Estimates from a network trained on simulations for real and hypothetical materials (not first-principles results):

Crystal, Symmetry, Functional, Remark, Result
CaCo2Sb2O8, Cmc21, ML-r2SCAN+U, -, elastic constant (C44) 48 GPa
HoP, Fm-3m, ML-r²SCAN, -, vibrational free energy (1000 K) -368 meV/atom
O7SbScTl2, "Imma, orthorhombic", ML-GW (G0W0 from r2SCAN), -, estimated least direct gap with spin-orbit coupling 2.0 eV
In5Sc, "P6/mmm, hexagonal", ML-r²SCAN, -, density 7.1 g/cm³
BaF6Nb, "R-3m, rhombohedral", ML-r²SCAN, -, Young's modulus 42 GPa
TlBr (110) with an AgGaS2 (101) overlayer, -, ML-r2SCAN+rVV10, -, interface dipole 0.8 eV
MnZn4Co3Ag8, R-3m, ML-r²SCAN, -, universal anisotropy index 3
Zn (0001) on top of N-ended ε-Fe2N-type Ta2N (11−21), -, ML-r2SCAN+rVV10, this method failed a lab check, work of adhesion (at most twice the metal's surface energy) 1.1 J/m²